Formula & Symmetry & Theory & Mean atomic volume [Å³ per atom] \\
\hline
Sm$_3$YMg$_3$MnF$_{16}$ & Cmce & ML-r²SCAN+U & 13.7 \\
BaEu$_2$F$_8$ & C2/m & ML-r2SCAN & 14.3 \\